Machine-learning estimates, not calculations

o-hafnium(IV) oxide [#29], nearest-neighbor Va_Hf–Na_i pair
functional: ML-predicted HSE06
remark: shallow levels aren't counted
(0/-1) level relative to the valence band maximum: 1.46 eV